ML estimates for possibly hypothetical materials (not calculations).

| compound | symmetry | functional | estimated Eg [eV] |
|---|---|---|---|
| Y2Sc4Mn3Fe9 | P63/mmc | ML-r²SCAN | 0.00 |
| Cr5Rh6Zn | Immm | ML-r²SCAN | 0.00 |
| ZrNbWN5 | P4/mmm | ML-r²SCAN | 0.00 |
| Nb3V3B4 | Cccm | ML-r²SCAN+rVV10 | 0.00 |